Task: estimate the ML-DFT-r2SCAN result for HfSiGeN₄ [C2/m] (remark: without LO-TO splitting).
Answer: top zone-centre optical mode 952 cm-1